Predictions of a model fitted to DFT for materials that may not exist (not first-principles results).

Fe7Co2MoIr4 [F-43m] by ML-r2SCAN => estimated band gap 0.00 eV
TiNbSi [Pnma] by ML-r2SCAN => estimated band gap 0.00 eV
monolayer GaTe on AuIn2(111) by ML-r²SCAN+rVV10 with HSE06 band edges (remark: this method failed a lab check) => n-type barrier height 0.59 eV
K3Mg2Cl7 [I4/mmm], (101) surface by ML-r2SCAN => surface energy per unit area 0.24 J m-2
triclinic Zn₂As₂O₇ (zinc pyroarsenate) [#2], calculated at 300 K by ML-r2SCAN => monoisotopic lattice thermal conductivity 2.95 W/mK
monoclinic Nd-Mg-Be-Zn compound NdMg₁₅Be₁₃Zn [#8] by ML-r2SCAN => formation energy from the elements 0.05 eV per atom
orthorhombic Mg₂LaCu₂ZnSi₃ [#63] by ML-LDA => bulk elastic modulus 94 GPa
triclinic SrBi₆O₄(PO₄)₄ [#2], tin dopant on a bismuth site by ML-r²SCAN with HSE06 band edges (remark: further charges may be stable) => trap level Et − Ev (0/-1) 2.36 eV
melt-quenched amorphous Nb–W–O (16.8 at.% Nb, 10.3 at.% W and 72.9 at.% O) by ML-r2SCAN (remark: a learned potential made the glass) => static dielectric constant 16.7
Sc3Ru4Al [Pmmm], neutral Sc vacancy, Sc-rich by ML-r2SCAN => energy of formation 4.16 eV
2L-PbSe by ML-r²SCAN+rVV10 (remark: this method failed a lab check) => work of separation 0.359 J m-2
tetragonal Nb-Cu-Zn compound Nb₃Cu₁₂Zn [#123] by ML-r2SCAN => Drude plasma energy ħΩ_p 3.94 eV
monoclinic lanthanum hafnium oxide La₂HfO₄ [#12] by ML-r2SCAN => formation energy from the elements -3.44 eV per atom
melt-quenched amorphous Ta–Ca–B–O–N (31.6 at.% Ta, 4.6 at.% Ca, 1.9 at.% B, 13 at.% O and 48.9 at.% N) by ML-r²SCAN+rVV10 (remark: a learned potential made the glass) => density (d) 8.56 g/cc
monoclinic KCu₂H₃As₂O₈F₂ [#12] by ML-r2SCAN => average electron effective mass 18.0 m_e
monoclinic Bi-Al-Ag compound Bi₈AlAg₂ [#12] by ML-r2SCAN => formation energy from the elements 0.12 eV per atom